Machine-learning estimates, not calculations

ML-predicted r2SCAN+rVV10 gives I4/mcm Ta2Ni(110) on Fm-3m CoSi2(111) a work of separation (WoS) of 4.5 J m-2.